Ge4P6N12S (100) surface in I-43m, cubic by ML-r2SCAN => height of occupied surface states above the valence-band maximum (VBM) 0.62 eV
Li4BiCuO6 in C2, monoclinic by ML-r2SCAN => energy offset ΔE to the next same-spin valence band 0.041 eV
Ni2NbO5 in I4mm, tetragonal by ML-r2SCAN+U => saturation magnetisation μ_0M_s 0.058 T
Np2Cu7O11 in Pnnm, orthorhombic by ML-r2SCAN => mass-specific isochoric heat capacity at 298 K 0.371 J/(g K)
TmPt2P2 in I4/mmm by ML-r2SCAN => plasma frequency along the direction where it is highest 4.68 eV
V3Cr3Ge2As2 in Pmn21, orthorhombic by ML-r2SCAN => total magnon bandwidth W_mag 532 meV
Ca11Se4O24 in P21, monoclinic by ML-r2SCAN => T_D 502 K
MgSnSe2 in P3m1, trigonal by ML-r2SCAN+rVV10 => density-of-states mass m_d* for holes 1.79 mₑ
Pu2TiSiRu2Rh6 in P4/mmm, tetragonal by ML-r2SCAN => C12 144 GPa
Mg2Ge9Ga in P4/mmm, tetragonal by ML-r2SCAN => mean interband ε″ (800–2500 nm) 33.7
NiRh6Li in C2/m by ML-r2SCAN => cohesive energy per atom 4.95 eV per atom
InRhF6 in C2/m, monoclinic, at 300 K by ML-r2SCAN+rVV10 => κ_ph 3.03 W m⁻¹ K⁻¹